Output of a DFT surrogate for possibly hypothetical materials:

- orthorhombic Ac5Hg2S2(100) surface (space group No. 74): ML-r²SCAN E_vac − E_F 2.70 eV